Estimates, from a fitted model

# ML-estimated band gap [eV]; ML-estimated volume per atom [Å³ per atom]; ML-estimated bulk modulus [GPa]; ML-estimated total thermal conductivity [W/(cm K)]; ML-estimated Hill shear modulus [GPa]
ErFe₃Cl₁₂ 2.41 25 17 0.0144 9
Ho(AlS₂)₃ 2.95 21 57 0.0148 30
BaGaBTe₄ (P2₁/m, No. 11) 1.44 32 24 0.0102 14
Ag₂Ge₀.₉Sn₀.₁S₃ 1.93 22 52 0.00256 15
TaFe2HS5 1.23 17.7 47 0.0198 26
AgSm0.04Eu0.96O2 2.82 16.8 100 0.0314 31
HfTe₁.₄₅S₀.₅₅ 0.50 28 34 0.0235 22
Ta₂Mn₂O₇ (Fd3̄m, No. 227) 2.91 12.0 170 0.0264 72
NaCaBF₆ 11.00 12.8 41 0.0272 19
TiO₂Cl₂ (Pmc2₁, No. 26) 2.85 21 20 0.0243 11
CsNaAgS3 1.92 28 21 0.00483 10
Rb(GeTe₂)₂ 1.02 35 15 0.0072 8
In₀.₈₈Ga₀.₁₂N 1.15 14.9 140 0.300 62
Ge₀.₀₃Pb₀.₉₇Se₀.₉₁S₀.₀₉ 0.26 28 51 0.0118 26
InP0.97Sb0.03 1.28 26 68 0.251 33
SrAg₂SnSe₄ 1.23 27 37 0.00494 14